Output of a DFT surrogate (not calculations).

glassy TiO₂-Al₂O₃-Ta₂O₅-Sc₂O₃ (18 mol% Al₂O₃, 17.3 mol% Ta₂O₅ and 15 mol% Sc₂O₃, balance TiO₂) by ML-r2SCAN+rVV10 (remark: a learned potential made the glass) => average number of nearest neighbors per cation 5.5
Ni3Mn2O8 [Cmce] by ML-r2SCAN+U => predicted dE_g/d ln V 0.3 eV
Mg3CuZn8 [R3m] by ML-r²SCAN => reflectivity for light of wavelength 650 nm 74 %
Al₂O₈PV [I-4m2, No. 119] by ML-r²SCAN => total intensity of the IR-active modes 11430 km/mol
LaRh₃Zr₂ [P4/mmm, No. 123] by ML-r²SCAN => Fermi-level density of states 0.7 per eV per atom
GaRhY₂ [P4/mmm, No. 123] by ML-r²SCAN => mean atomic volume 21 Å³/atom
Au₂PdPt₂S₈Sn [P-1, No. 2] by ML-r2SCAN shifted to the HSE06 gap => ideal solar conversion efficiency of a 0.5 micron thick PV cell without phonon-assisted absorption 24 %
Mg5Zr [Fm-3m] by ML-r²SCAN => longitudinal sound velocity vL 5.8 km/s
Sc₄YZn₅ [P4/mmm, No. 123] by ML-r²SCAN => bulk modulus divided by modulus of rigidity 1.6
hexagonal MoS₂(0001) with a RbDyS₂(10-14) overlayer by ML-r2SCAN+rVV10 => dipole potential step across the interface -0.4 eV
magnesium diiodide (MgI₂) [P-3m1, No. 164], at 300 K by ML-r2SCAN+U+rVV10 => lattice thermal conductivity κL for 100 nm grains 1.9 W/(m K)
Al₃BGe [P3m1, No. 156] by ML-r²SCAN => mean atomic volume 16 Å³/atom
HfPt₂Si [Pnma, No. 62] by ML-r²SCAN => reflectivity for light of wavelength 550 nm 50 %
Al₂CrNi₁₂Sc₄ [I-4m2, No. 119] by ML-r²SCAN => second-order elastic constant C13 121 GPa
Al₂Nb₉NiTi₂Zr₄ [C2, No. 5] by ML-r²SCAN => reflectivity for light of wavelength 550 nm 60 %
Ru₄V₅W [P4/mmm, No. 123] by ML-r²SCAN => reflectivity for light of wavelength 450 nm 61 %